Surrogate-model predictions

crystal; space group; case; functional; remark; result
m-HfO2; -; Nb_Hf-P_O complex; estimated HSE06; shallow levels aren't counted; position of the 0/-1 level above the VBM 4.18 eV
h-BN; -; Sb_B substitutional defect directly beside Cd at a site normally held by B; surrogate HSE06; -; fixed-charge binding energy for Cd_B(-1) + Sb_B(0) → Cd_B–Sb_B(-1) 0.33 eV
baddeleyite (ZrO2); -; Cl on O's site next to Nb on Zr's site; surrogate HSE06; -; fixed-charge binding energy for Cl_O(-1) + Nb_Zr(-1) → Cl_O–Nb_Zr(-2) 0.53 eV
2H-AlN; -; complex of Li on the Al site and an O atom at an interstitial site; ML-estimated HSE06; shallow levels aren't counted; transition level above valence band (+2/+1) 0.27 eV
bixbyite In2O3; -; substitutional Cu on the In site in the first coordination shell of the Si-on-In substitution; ML-predicted HSE06; -; charge-conserving binding energy for Cu_In(-2) + Si_In(+1) → Cu_In–Si_In(-1) 1 eV
alpha-Al2O3; -; complex of chlorine on the oxygen site and a nitrogen atom at an interstitial site; ML-HSE06; -; pair binding energy at total charge +2 -0.16 eV
CaF2; Fm-3m; Cl on F's site next to Ti on Ca's site; surrogate HSE06; -; energy lowering upon pairing, Cl_F(+1) + Ti_Ca(+2) → Cl_F–Ti_Ca(+3) -0.23 eV
monoclinic Ga2O3; -; extra Ga atom between lattice sites and the Ge_Ga substitutional defect on neighbouring sites; estimated HSE06; shallow levels aren't counted; +2/0 thermodynamic level below the CBM 0.18 eV
bixbyite Sc2O3; -; sodium interstitial beside interstitial hydrogen; ML-estimated HSE06; -; reaction energy gain for H_i(+1) + Na_i(+1) → H_i–Na_i(+2) -0.11 eV
zinc-blende InP; -; complex of Sb in place of one In atom and Se in place of one P atom; estimated HSE06; shallow levels aren't counted; thermodynamic charge transition level (+3/+2) from the valence band 0.23 eV
In0.5Ga0.5As, with In and Ga in alternate (001) planes (the real alloy is mostly random); -; nearest-neighbour configuration of Nb occupying one In site and substitutional C on the As site; ML-estimated HSE06; -; binding energy for all-neutral constituents 0.62 eV
GaN; -; interstitial Fe, q = 0, wurtzite; estimated r2SCAN; -; energy barrier for diffusion (excluding formation) 0.89 eV
argutite (GeO2); -; P occupying one O site in the first coordination shell of Li at an interstitial site; ML-estimated HSE06; shallow levels aren't counted; transition level above valence band (+2/+1) 1.26 eV
α-quartz SiO2; -; Be_Si-V_Si complex; estimated HSE06; -; binding energy (positive if they attract) (Be_Si(-2) + v_Si(0) → Be_Si–v_Si(-2)) 1.24 eV
zinc-blende GaAs; -; Ta_Ga-C_i pair; ML-predicted HSE06; -; binding energy for E_F pinned at mid-gap 0.87 eV
zinc-blende ZnTe; -; F in place of one Te atom paired with a Mn_Zn substitution; ML-estimated HSE06; shallow levels aren't counted; 0/-2 level relative to the VBM 1.9 eV
zinc-blende GaP; -; Si_Ga-Fe_i complex; surrogate HSE06; -; energy gain upon Si_Ga(+1) + Fe_i(+1) → Si_Ga–Fe_i(+2) -0.4 eV
4H-SiC; P63mc; Al on Si's site next to Y on C's site; ML-estimated HSE06; shallow levels aren't counted; 0/-1 level, VBM-referenced 1.99 eV
anatase TiO2; I41/amd; 1NN complex of the Be interstitial with one Si atom in place of a host O atom; estimated HSE06; -; binding energy (positive if they attract) (Fermi level at the host's own trapped hole's level) -0.9 eV
SnO2; -; Ge(i) [+4], rutile; ML-predicted r2SCAN; -; kinetic barrier to long-range diffusion 0.5 eV
InGaZnO4; P2/m; Y occupying one In site in the first coordination shell of one Si atom in place of a host Ga atom, an ordered alloy; ML-predicted HSE06; -; binding energy in the neutral charge state 0.11 eV
zircon-type HfSiO4; -; 1NN complex of substitutional W on the Hf site with a single Ag atom replacing Hf; estimated HSE06; -; stabilization energy of the pair in Ag_Hf(0) + W_Hf(+2) → Ag_Hf–W_Hf(+2) 0.16 eV
Hf0.5Zr0.5O2 in hafnia's polar orthorhombic form, with Hf and Zr in alternate (001) planes; -; Zr vacancy next to a Mn atom at an interstitial site; estimated HSE06; -; binding energy (positive if they attract) (v_Zr(-3) + Mn_i(+3) → v_Zr–Mn_i(0)) 5.46 eV
fcc Rh; -; Pd_Rh bound to a nearest-neighbour Rh vacancy; ML-predicted r2SCAN; -; activation energy for migration 1.79 eV